According to ML-r²SCAN+rVV10 with HSE06 band edges, NaCl (110) (Fm-3m)/AlInAs2 (100) (P-4m2) [zincblende (110)] has a valence band discontinuity ΔE_v (positive if higher in NaCl) of -4.38 eV.

At the ML-r²SCAN+rVV10 level, amorphous Si70Ca19Y5B6 oxide (remark: a learned potential made the glass) shows an elastic modulus of 65 GPa.

According to ML-r²SCAN+U and HSE06, monoclinic Ni2NbO5 (Cc) has a static dielectric constant κ of 19.8.

At the ML-r2SCAN level, the (10-14) surface of SrCa4MgZrZn17 (R3m) shows a workfunction of 3.24 eV.

At the ML-r2SCAN level, the Ni2In3–BAs (110) interface shows an interfacial energy per unit area (γ_int) of 1.35 J/m².

At the ML-r²SCAN+rVV10 level, trigonal Nb3Tl4Zn2Re9C6 (11-20) (P3m1) shows a surface energy of 2.25 J/m².

At the ML-HSE06 + SOC level, the junction between GaSb and In0.5625Al0.4375As0.75Sb0.25 on InP(001) (remark: this method failed a lab check) shows a valence band discontinuity ΔE_v (positive if higher in GaSb) of 0.72 eV.

According to ML-r²SCAN+rVV10, PdHg (101) (P4/mmm) on a LaP (100) (Fm-3m) substrate (remark: this method failed a lab check) has an interface separation energy of 1.41 J/m².

According to ML-r2SCAN, tetragonal CuY2O4 (001) (I41/amd) has a VBM depth below vacuum of 5.84 eV.

At the ML-r2SCAN level, orthorhombic Cs2ZnH4 (Pnma) shows a ΔH_f of -0.31 eV atom⁻¹.

At the ML-r²SCAN+U level, triclinic Ag5Mn9TiO20 (P1) shows an estimated band-gap energy of 0.47 eV.

At the ML-r2SCAN level, glassy (GeO2)0.714(ZrO2)0.204(SiO2)0.061(Bi2O3)0.02 (remark: a learned potential made the glass) shows an ε(0) of 8.4.